Q: What does ML-r²SCAN+rVV10 and r²SCAN give for AgSO3F [C2/m]?
A: The αe is 3.5.

Task: estimate the ML-r2SCAN result for K7Na16La8TlO24 [I-42d].
Answer: αe 5